Approximate values: calculated results with some random noise added.

Entry for the a-Ti<sub>0.50</sub>Si<sub>0.50</sub>/Si contact with Si-site Se in the film (wide sample #3, site #6, neighbors 7 × Ti, 2 × Si): approximate HSE06+SOC segregation energy with respect to a bulk site = about -1.36 eV.
In the approximate r2SCAN+rVV10 description of single-layer α-In<sub>2</sub>Se<sub>3</sub> (octahedral In down) on a PtTe<sub>2</sub> electrode, the unrelaxed work of separation W<sub>sep</sub> is 0.4 J m⁻².
With approximate DFT-HSE06, the segregation energy from bulk GaN for P in place of N at the interface of In0.25Ga0.75N on GaN(0001) (2.85×10¹⁴ per cm²) is about -0.34 eV.
For the migration barrier along [0 0 1] of migration of the W interstitial in polar orthorhombic hafnium dioxide (charge state +6), approximate DFT-HSE06 yields 2.88 eV.
Entry for the Se_Si defect coordinated to 1 Ge and 3 Si at site 1 in plane 4 of Si<sub>0.5</sub>Ge<sub>0.5</sub>/a-Ti<sub>0.33</sub>(Si,Ge)0.67 junction sample 4: approximate HSE06+SOC ΔSBH for electrons = -0.53 eV.
Property: segregation energy from bulk GaAs; system: the Ge-on-Al or Ge-on-Ga substitutional defect at the interface of Al<sub>0.25</sub>Ga<sub>0.75</sub>As on (001) GaAs (0.78×10¹⁴ cm⁻²); approximate DFT-r2SCAN value: about -0.06 eV.
